Estimates, from a fitted model

For each compound: ML-estimated enthalpy of formation from the elements [eV/atom]; ML-estimated volume per atom [Å³]
Rb2PoI6: -0.9 44
CaPuO3: -3.5 14.3